Neither calculated nor measured, every value below is a machine-learned model's estimate of what the named method would find. Some random noise has been added.

[ML-HSE06] The E_bind (neutral defects, positive means attraction) for the Ni-Zn pair (Niᵢ–Znᵢ) in CuAu-I ordered In₀.₅Ga₀.₅As (chemically ordered alloy) is about 0.8 eV.
In this work, the E$_{bind}$ for neutral pair from neutral constituents (energy cost of separating the pair) for a zirconium–iron defect pair ($\mathrm{Zr_{Ga}}$–$\mathrm{Fe_{i}}$) in wurtzite gallium(III) nitride at the ML-HSE06 level is 0.67 eV.
We consider the complex formed when an extra S atom between lattice sites joins a cluster of three Be substituted next to a vacancy in diamond cubic Si, for which the ML-HSE06 neutral-interstitial binding energy is 6.0 eV.
The ML-HSE06 data give the complex binding energy (positive if bound) for neutral pair from neutral constituents for interstitial Li next to a Cd-for-Sn substitution (Li_i–Cd_Sn) in cassiterite (stannic oxide) as 3.03 eV.
[ML-HSE06] The binding energy (positive if they attract) (between neutral defects) for Mg on Si's site next to interstitial B in zinc-blende SiGe (F-43m, an ordered alloy) is 1.6 eV.
For the minimum segregation energy (interface minus semiconductor interior, at the most favourable site) for the Cu_i defect at the Si (100) face beneath a layer of amorphous HfTiO4 (remark: an idealized interface; a learned potential made the glass), the ML-r2SCAN value is about 0.2 eV.
Modelling Rh (111) bonded to delafossite-type PdCoO2 (01-12) with 1.2e15 atoms/cm² of Cr in between (remark: this method has passed no lab check, and failed one on pairs that react) with ML-r²SCAN+rVV10, one finds that the impurity-modified work of separation is 3.86 J m⁻².
